Q: What does ML-DFT (r2SCAN) give for CdCuTaGeSe4 (space group I-4, no. 82)?
A: The vibrational free energy (50 K) is 24 meV/atom.

Q: What does ML-DFT (r2SCAN) give for sodium zinc fluoride (space group Cmcm, no. 63)?
A: The vibrational free energy (50 K) is 45 meV/atom.

Q: What does ML-DFT (r2SCAN) give for Cd2MoO7Te (space group P2_1, no. 4)?
A: The vibrational free energy (50 K) is 61 meV/atom.

Q: What does ML-DFT (r2SCAN) give for LuGaB2O6 (space group P4/mbm, no. 127)?
A: The vibrational free energy (50 K) is 99 meV/atom.

Q: What does ML-DFT (r2SCAN) give for the vanadium tin silicide VSn2Si2 (space group I4/mmm, no. 139)?
A: The vibrational free energy (50 K) is 36 meV/atom.

Q: What does ML-DFT (r2SCAN) give for CuLiAsO4 (space group Imma, no. 74)?
A: The vibrational free energy (50 K) is 73 meV/atom.

Task: estimate the ML-DFT (r2SCAN) result for yttrium oxyfluoride (space group Pbca, no. 61).
Answer: vibrational free energy (50 K) 56 meV/atom

Task: estimate the ML-r2SCAN+rVV10 result for the strontium aluminum phosphide Sr3Al2P4 (space group C2/c, no. 15).
Answer: vibrational free energy (50 K) 39 meV/atom

Task: estimate the ML-DFT (r2SCAN) result for the magnesium manganese hydride Mg2MnH4 (space group Cmcm, no. 63).
Answer: vibrational free energy (50 K) 129 meV/atom

Q: What does ML-DFT (r2SCAN) give for GeWO5 (space group Pmc2_1, no. 26)?
A: The vibrational free energy (50 K) is 77 meV/atom.

Task: estimate the ML-DFT (r2SCAN) result for the barium samarium zinc oxide BaSm2ZnO5 (space group I4/mcm, no. 140).
Answer: vibrational free energy (50 K) 49 meV/atom

Task: estimate the ML-DFT (r2SCAN) result for ZrTiN2 (space group P4/mmm).
Answer: vibrational free energy (50 K) 64 meV/atom

Q: What does ML-r2SCAN+rVV10 give for K2ZrO3 (space group Cmcm)?
A: The vibrational free energy (50 K) is 50 meV/atom.

Task: estimate the ML-DFT (r2SCAN) result for Fe6Ge2Si (space group P-62m).
Answer: vibrational free energy (50 K) 40 meV/atom

Q: What does ML-DFT (r2SCAN) give for SrRb2As4O12 (space group P4/nbm, no. 125)?
A: The vibrational free energy (50 K) is 69 meV/atom.

Task: estimate the ML-r2SCAN+U result for the iron platinum oxide Fe2PtO4 (space group I4_1/a, no. 88).
Answer: vibrational free energy (50 K) 64 meV/atom